{"compound": "SrInGaF6", "space_group": "P312, #149", "method": "ML-DFT-r2SCAN", "energy of formation [eV/atom]": -3.04}
{"compound": "Sc2ZnGa5", "space_group": "Pbam, #55", "method": "ML-DFT-r2SCAN", "energy of formation [eV/atom]": -0.51}
{"compound": "Na2ThBr4Cl2", "space_group": "P42/mnm, #136", "method": "ML-DFT-r2SCAN", "energy of formation [eV/atom]": -2.04}
{"compound": "NaPdBr4", "space_group": "P21/c, #14", "method": "ML-r2SCAN+rVV10", "energy of formation [eV/atom]": -0.80}